ML-r²SCAN predicts that Ca2O(SO4) in P21/c has an electronic dielectric permittivity εel (r2SCAN meta-GGA) of 2.71.
ML-r²SCAN gives DyInAl₂O₆ in Pmn2₁, #31 an electronic dielectric permittivity εel (r2SCAN meta-GGA) of 3.89.
ML-HSE06 gives SrMg₅Sb₄ in P-3m1, #164 a high-frequency relative permittivity of 9.8.
ML-r²SCAN gives Ag₁₅Hg(PO₄)(SO₄)₃Te₄ in R3, #146 an electronic dielectric permittivity εel (r2SCAN meta-GGA) of 6.58.
ML-r²SCAN predicts that Al2GaAu3I12 in P2/c has a high-frequency relative permittivity of 4.28.
ML-HSE06 gives SrNb₂O₃(AsO₄)₂ in C2/m, #12 a high-frequency relative permittivity of 3.58.
ML-HSE06 predicts that NaCoZr₂F₁₁ in C2/m, #12 has a high-frequency relative permittivity of 2.16.
ML-r²SCAN predicts that Ba₇Ti(BO₃)₆ in R-3, #148 has a high-frequency relative permittivity of 3.28.